Machine-learning estimates, not calculations

## orthorhombic YF₃ [Pnma, No. 62], Geᵢ diffusion, neutral
surrogate r2SCAN results
migration barrier: 0.72 eV

## garnet Y₃Al₅O₁₂ [Ia3̄d, No. 230], Feᵢ diffusion, neutral
ML-predicted r2SCAN results
migration barrier: 0.46 eV

## 3C-SiC [F4̄3m, No. 216], Nb–vacancy pair moving on the Si sublattice, -1 charge state
ML-r2SCAN results
migration barrier: 4.52 eV

## Ta [Im-3m], Ca migration by the vacancy mechanism, bcc, on Ta's site, paired with a vacancy of Ta
surrogate r2SCAN results
migration barrier: 1.09 eV